Values estimated by a neural network:

Calculations on KYSiS₄ (Cmcm, orthorhombic) with ML-r²SCAN+rVV10 yield a mean electron effective mass of 0.85 m_e.
Calculations on CaY2CuAu2In3 (Amm2) with ML-r2SCAN yield a plasma frequency of 3.89 eV.
With ML-r²SCAN with HSE06 band edges, we obtain for V2H on InP(110) (remark: this method failed a lab check) an electron barrier of 0.31 eV.
With ML-HSE06, we obtain for YZrCu (C2/m, monoclinic) an estimated band gap of 0.00 eV.
Calculations on the (110) surface of Ti₄CoRh₃ (P4/mmm, tetragonal) with ML-r2SCAN yield an adsorption energy of F by r2SCAN of -2.36 eV.
Calculations on Lu₁₀Hf₃MgSe₁₀S₁₂ (R3, rhombohedral) with ML-r2SCAN yield an electronic permittivity by r2SCAN of 6.54.
Calculations on amorphous Ge30As38S32 with ML-r2SCAN (remark: a learned potential made the glass) yield a static dielectric constant of 13.8.
With ML-r2SCAN, we obtain for CsSb(SO₄)F₂ (Pna2₁, orthorhombic) a static dielectric constant of 10.9.